ML estimates for materials that may not exist (not calculations).

P63/mmc Co(0001) on I4/mmm Ba4Sb2O(001) was studied in ML-r²SCAN+rVV10 with HSE06 band edges (remark: this method failed a lab check), where its electron barrier equals -0.02 eV.
Within ML-r²SCAN+rVV10 with HSE06 band edges, a Co₂MnSi (111) contact to MgBr₂ (0001) (remark: this method failed a lab check) is found to have an electron barrier of 0.54 eV.
Within ML-r²SCAN+rVV10 with HSE06 band edges, an Ag (110) contact to PbBi₂S₄ (100) (remark: this method failed a lab check) is found to have an electron barrier of -0.18 eV.
Within ML-r²SCAN+rVV10 with HSE06 band edges, a PdCoO₂ (0001) contact to ScVO₄ (110) (remark: this method failed a lab check) is found to have an electron barrier of 0.64 eV.
Within ML-r²SCAN+rVV10 with HSE06 band edges, a RuAl (100) contact to SrGeO₃ (10-1) (remark: this method failed a lab check) is found to have an electron barrier of 1.01 eV.
a Cu (110) contact to InSe (0001) [P-6m2] was studied in ML-r²SCAN+rVV10 with HSE06 band edges (remark: this method failed a lab check), where its electron barrier equals -0.11 eV.
I4/mmm WSi2(001) on F-43m BeSe(110) was studied in ML-r²SCAN+rVV10 with HSE06 band edges (remark: this method failed a lab check), where its electron barrier equals 1.56 eV.
a CoSi₂ (111) contact to cubic GaN (110) was studied in ML-r²SCAN+rVV10 with HSE06 band edges (remark: this method failed a lab check), where its electron barrier equals 0.60 eV.
Within ML-r²SCAN+rVV10 with HSE06 band edges, a Ti₅Si₄ (001) contact to hexagonal BN (0001) (remark: this method failed a lab check) is found to have an electron barrier of 1.90 eV.
a NbSb₂ (001) contact to hexagonal BN (0001) was studied in ML-r²SCAN+rVV10 with HSE06 band edges (remark: this method failed a lab check), where its electron barrier equals 1.98 eV.
Within ML-r²SCAN+rVV10 with HSE06 band edges, I4/mmm Pt2Si(101) on Pmn21 Cu2CdSiSe4(010) (remark: this method failed a lab check) is found to have an electron barrier of 0.65 eV.
Within ML-r²SCAN+rVV10 with HSE06 band edges, P63/mmc Hf(10-10) on P42/mnm SnO2(100) (remark: this method failed a lab check) is found to have an electron barrier of -0.67 eV.
Within ML-r²SCAN+rVV10 with HSE06 band edges, an Au (111) contact to CuInTe₂ (110) (remark: this method failed a lab check) is found to have an electron barrier of 0.37 eV.
Within ML-r²SCAN+rVV10 with HSE06 band edges, a hexagonal Co (10-10) contact to hexagonal Si₃N₄ (10-10) (remark: this method failed a lab check) is found to have an electron barrier of 3.77 eV.
a Ti₂AlN (0001) contact to As₂Te₃ (100) was studied in ML-r²SCAN+rVV10 with HSE06 band edges (remark: this method failed a lab check), where its electron barrier equals 0.30 eV.
an Au (111) contact to TeO₂ (101) was studied in ML-r²SCAN+rVV10 with HSE06 band edges (remark: this method failed a lab check), where its electron barrier equals 1.70 eV.